| formula | space group | method | mean interband ε2 from 800 to 2500 nm |
|---|---|---|---|
| Au5Rh12Cu3Ta8C10 | P4/nmm | ML-r2SCAN meta-GGA | 39.3 |
| Pt3AuTe6 (platinum gold telluride) | R3 | ML-r2SCAN+rVV10 | 36.8 |
| CuSn7Rh5Au7 intermetallic | R-3m | ML-r2SCAN meta-GGA | 35.8 |
| CaGeAs3P3Rh4 | P-1 | ML-r2SCAN meta-GGA | 16.2 |
| BaCa2F | Fd-3m | ML-r2SCAN+rVV10 | 23.7 |
| BaAl5S8 (barium aluminum sulfide) | F-43m | ML-r2SCAN meta-GGA | 2.9 |
| Sr2Zn2GeAl | R3 | ML-r2SCAN meta-GGA | 19.9 |
| La2Rh3Si | Cm | ML-r2SCAN meta-GGA | 35.1 |
| HfIrSe4 (hafnium iridium selenide) | P2/m | ML-r2SCAN+rVV10 | 6.0 |
| BaYPt8P2 (barium yttrium platinum phosphide) | P6/mmm | ML-r2SCAN meta-GGA | 37.6 |
| HfZr6Mg5 intermetallic | Immm | ML-r2SCAN meta-GGA | 44.1 |
| Sc4GaCo4Si7Ru4 | Pmm2 | ML-r2SCAN meta-GGA | 29.3 |
| Ti2Sc2AlB3 (titanium scandium aluminum boride) | P63/mmc | ML-r2SCAN meta-GGA | 25.7 |
| Ba3SrIn4Ge4Ir8 | I-42d | ML-r2SCAN meta-GGA | 30.1 |
| BaCaAg intermetallic | P21/c | ML-r2SCAN meta-GGA | 33.7 |
| LaOs2 intermetallic | R3m | ML-r2SCAN meta-GGA | 59.6 |